Compound  Space group  Theory  700–1350 nm absorption cross section per volume of a sphere in water in the small-particle limit [μm²/μm³]
Lu6CB2Te3  C2/m  ML-DFT-r2SCAN  6.65